Surrogate-model predictions

[surrogate HSE06] molybdenite (MoS2) [P63/mmc, No. 194], Cl-Be pair (Cl_S–Be_Mo): binding energy (positive if they attract) (Be_Mo(-1) + Cl_S(+1) → Be_Mo–Cl_S(0)) = 1.32 eV
[ML-estimated HSE06] β-Si3N4, Li-In pair (Li_Si–In_Si): binding energy (positive if they attract) (In_Si(0) + Li_Si(+1) → In_Si–Li_Si(+1)) = 1.14 eV
[ML-HSE06] m-HfO2, W-Ta pair (W_Hf–Ta_Hf): binding energy (positive if they attract) (Ta_Hf(+1) + W_Hf(0) → Ta_Hf–W_Hf(+1)) = 0.06 eV
[surrogate HSE06] CuAu-I ordered In0.5Ga0.5As, N-Nb pair (N_i–Nb_Ga), alloy with ordered site occupancy: binding energy (positive if they attract) (Nb_Ga(0) + N_i(0) → Nb_Ga–N_i(0)) = 0.8 eV
[ML-predicted HSE06] GaN, Ga-Ga pair (Ga_i–Ga_i): binding energy (positive if they attract) (between neutral defects) = 1.37 eV
[ML-predicted HSE06] α-Al2O3 [R-3c, No. 167], Li-H pair (Li_i–H_i): binding energy (positive if they attract) (H_i(-1) + Li_i(+1) → H_i–Li_i(0)) = 1.07 eV
[estimated HSE06] cubic Y2O3 [Ia-3, No. 206], H-Mg pair (H_i–Mg_Y) (remark: shallow levels aren't counted): transition level above valence band (0/-2) = 3.96 eV
[ML-HSE06] ceria (CeO2) [Fm-3m], I on O's site next to interstitial Cl: binding energy (positive if they attract) (I_O(+1) + Cl_i(+1) → I_O–Cl_i(+2)) = 0.35 eV